Properties predicted by machine learning for known or invented materials (not calculations):

Formula & Space group & System & Functional & Result \\
\hline
Au5Y4Sr & P4/mmm, no. 123 & - & ML-r²SCAN & optical reflectivity R at 650 nm 59 % \\
VZrB3 & Cmcm, no. 63 & - & ML-r²SCAN & electronic density of states at the Fermi level N(EF) 0.19 per eV per atom \\
AlInCa2Te5 & Cmc2_1, no. 36 & - & ML-r²SCAN+rVV10 shifted to the HSE06 gap & birefringence Δn at 589 nm 0.3 \\
Ge8H16N2O3 & P-1 & - & ML-HSE06 & estimated band-gap energy (incl. SOC) 4.0 eV \\
Ca2Sc3Zn & Immm & - & ML-r²SCAN & optical reflectivity R at 450 nm 50 % \\
Ir3Zr12La3Na4Ba2 & P4_2/m, no. 84 & - & ML-r²SCAN & heat of formation with spin-orbit effects included -0.2 eV per atom \\
ScGe & P-6m2, no. 187 & - & ML-r²SCAN & phonon cutoff frequency 280 cm-1 \\
LuBa2O5 & P3m1, no. 156 & - & ML-r²SCAN & luminous transmittance T_lum for a 10 nm thin film 94 % \\
LiSrNaS2 & P2/c, no. 13 & - & ML-r²SCAN+rVV10 & hole density-of-states effective mass 1.8 mₑ \\
Zn2Y3Sr3 & P-62m, no. 189 & - & ML-r²SCAN & Fermi velocity vF (rms) 2.3 ×10⁵ m/s \\
RuLuMg2O6 & R-3m, no. 166 & at T = 300 K & ML-r²SCAN & four-phonon percentage of the total scattering rate of heat-carrying phonons 7 \\
Gd2Ge2O7 & P21/c & (10-2) surface & ML-r²SCAN & mean tensile surface stress (τ11 + τ22)/2 1.1 N/m \\